Machine-learning estimates for materials that may not exist

compound, space group, case, theory, remark, ε(+1/0) − Ev [eV]
lanthanum arsenate, I-4, Zr on the La site (Zr_{La}), ML-r2SCAN with HSE06 band edges, further charges may be stable, 4.65
Rb2La2(SeO3)3F2, Cm, F on O's site, ML-HSE06, further charges may be stable, 2.49
Al3Si2As3, Pmn21, Al vacancy, ML-r2SCAN with HSE06 band edges, further charges may be stable, 0.42
BaY2Ge3O10, P21/m, interstitial O, ML-r2SCAN with HSE06 band edges, further charges may be stable, 1.34
K3NaNp2S6, C2/m, Ag on the Na site (Ag_{Na}), ML-r2SCAN+rVV10 with HSE06 band edges, further charges may be stable, 0.70
zinc germanium nitride, Pna2_1, N antisite on the Zn site (N_{Zn}), ML-DD-RSH-CAM, further charges may be stable, 2.07
BaSnO3, Pnma, interstitial O, ML-HSE06, further charges may be stable, 0.77
diboron trisulfide, I4_1/amd, B antisite on the S site (B_{S}), ML-r2SCAN with HSE06 band edges, further charges may be stable, 1.02
Sr3CaSi2, Ibam, Ho on the Ca site (Ho_{Ca}), ML-r2SCAN with HSE06 band edges, further charges may be stable; 4f levels left out, 0.70
gamma-tantalum oxynitride, -, Cl on the O site (Cl_{O}), ML-r2SCAN with HSE06 band edges, further charges may be stable, 3.33
silver vanadium phosphorus oxide, P-1, Mo on the vanadium site (Mo_{V}), ML-DD-RSH-CAM, further charges may be stable, 2.00
BeCdSi2P4, I-4, As on Si's site, ML-r2SCAN with HSE06 band edges, further charges may be stable, 1.59
InBiO3, R-3, Bi interstitial (Bi_{i}), ML-r2SCAN with HSE06 band edges, further charges may be stable, 2.68
K4Tl4Ge4Se3S9, C2, Fe on the K site (Fe_{K}), ML-r2SCAN+rVV10 with HSE06 band edges, further charges may be stable, 1.27
BaSr2GaO4F, I4/mcm, Cl on the O site (Cl_{O}), ML-r2SCAN with HSE06 band edges, further charges may be stable, 4.80
BaSr2O3, Immm, La on the Sr site (La_{Sr}), ML-DD-RSH-CAM, further charges may be stable, 5.40